## TaSi3 on amorphous HfO2 with 7 O/nm² between them
ML-DFT (r2SCAN) results
remark: a learned potential made the glass; this method failed a lab check
effective work function: 3.91 eV

## orthorhombic AgAlS4Sn (space group Imma)
ML-r²SCAN and r²SCAN+rVV10 results
static permittivity: 11.9

## Cu2HfGa (space group Fm-3m)
ML-r²SCAN+rVV10 results
shear modulus: 50 GPa

## TiO2-ZnO-ZrO2 glass (27 mol% ZnO and 23 mol% ZrO2, balance TiO2)
ML-r²SCAN+rVV10 results
remark: a learned potential made the glass
density: 4.73 g/cm³